Crystal; Symmetry; Method; Estimated bandgap energy [eV]
Pt8Al4Sc3Ni; #189; ML-DFT-r2SCAN; 0.00
RhMg2K2Sb3O12; #15; ML-DFT-PBEsol; 1.23
CuLaBaTe3; #63; ML-r²SCAN+rVV10; 0.97
In3Se4; #215; ML-r²SCAN+rVV10; 0.00
Au2Nb2C; #164; ML-DFT-PBEsol; 0.00
AgOTeS; #24; ML-TASK; 0.28
MgCaSe2; #62; ML-DFT-r2SCAN; 2.70
Hf4GaSi; P63/mmc; ML-DFT-r2SCAN; 0.00
IrNi3La2Ge4; #99; ML-DFT-r2SCAN; 0.00
zircon-type LaPO4; -; ML-r²SCAN+rVV10; 5.61
HgCd2Zr; #42; ML-DFT-r2SCAN; 0.00
Ca6W2ON6; P4mm; ML-DFT-r2SCAN; 0.00